Rough figures, taken from calculations and perturbed at random.

If you need the segregation energy from bulk GaAs for substitutional B on the Ga or In site at the In0.5Ga0.5P/GaAs(001) heterointerface (1.56×10¹⁴ per cm²), approximate r2SCAN gives -0.08 eV.
With the approximate HSE06 functional, the segregation energy from bulk Si0.75Ge0.25 for Ga in place of Ge or Si at the interface of Si on Si0.75Ge0.25(001) (1.66×10¹⁴ per cm²) (remark: the alloy is an ordered stand-in) works out to 0.08 eV.
According to approximate r2SCAN, the segregation energy from bulk GaAs for the copper interstitial defect at the interface formed by GaAs on the (001) face of germanium (0.78×10¹⁴ per cm²) (remark: another sort of site lies lower) equals about -0.38 eV.
Here the segregation energy from bulk In0.5Ga0.5As for substitutional Al on the Ga or In site at the In0.5Ga0.5As/InP(001) heterointerface (1.43×10¹⁴ per cm²) is given by approximate r2SCAN as about -0.08 eV.
Our approximate r2SCAN estimate of the segregation energy from bulk In0.5Al0.5As for the In0.5Al0.5As/In0.5Ga0.5As(001) heterojunction with an interfacial C_As defect (1.44×10¹⁴ per cm²) is -0.12 eV.
Result for Mg substituting for Ge or Si at the interface of Ge grown on Si0.25Ge0.75(001) (1.59×10¹⁴ per cm²) (remark: the alloy is an ordered stand-in), approximate HSE06 level, energy of segregation from the germanium interior to the interface: about 0.0 eV.
With approximate HSE06, the energy of segregation from the silicon interior to the interface for substitutional In on Ge or Si sites at the Si/Si0.75Ge0.25(001) heterointerface (1.66×10¹⁴ per cm²) (remark: the alloy is an ordered stand-in) is about -0.26 eV.
For S in place of Ge or Si at the interface of Ge on Si0.25Ge0.75(001) (1.59×10¹⁴ per cm²) (remark: the alloy is an ordered stand-in), the approximate r2SCAN energy of segregation from the germanium interior to the interface is about -0.1 eV.
Within approximate r2SCAN, the segregation energy from bulk Al0.5Ga0.5As for substitutional Ge on the Al or Ga site at the Al0.5Ga0.5As/GaAs(001) heterointerface (1.56×10¹⁴ per cm²) comes to about 0.00 eV.
The segregation energy from bulk Si0.75Ge0.25 that approximate HSE06 assigns to substitutional Zn on Ge or Si sites at the Si/Si0.75Ge0.25(001) heterointerface (1.66×10¹⁴ per cm²) (remark: the alloy is an ordered stand-in) is about -0.1 eV.
When the In0.25Ga0.75As/GaAs(001) heterojunction with an interfacial O_As defect (1.56×10¹⁴ per cm²) is treated with approximate HSE06, the segregation energy from bulk In0.25Ga0.75As is about 0.0 eV.
The predicted segregation energy from bulk AlN for In in place of Al or Ga at the interface of AlN on GaN(0001) (0.71×10¹⁴ per cm²), using approximate r2SCAN, is about 0.02 eV.
In the case of Sc in place of Ga or In at the interface of In0.5Ga0.5P on GaAs(001) (1.56×10¹⁴ per cm²), the segregation energy from bulk In0.5Ga0.5P from approximate r2SCAN is 0.10 eV.
System: substitutional B on Ge or Si sites at the Si0.5Ge0.5/Si(001) interface (1.69×10¹⁴ per cm²) (remark: the alloy is an ordered stand-in); functional: approximate r2SCAN; energy of segregation from the silicon interior to the interface: about -0.15 eV.
The segregation energy from bulk Si0.5Ge0.5 obtained with approximate r2SCAN for substitutional Zn on Ge or Si sites at the Si0.5Ge0.5/Si(111) interface (1.95×10¹⁴ per cm²) (remark: the alloy is an ordered stand-in) is 0.0 eV.
Note that the approximate HSE06 segregation energy from bulk GaN for substitutional Be on the Al or Ga site at the AlN/GaN(0001) heterointerface (2.85×10¹⁴ per cm²) is -0.03 eV.
In the case of substitutional Ge on the Al or Ga site at the Al0.25Ga0.75N/GaN(0001) heterointerface (2.85×10¹⁴ per cm²), the segregation energy from bulk GaN from approximate r2SCAN is 0.0 eV.
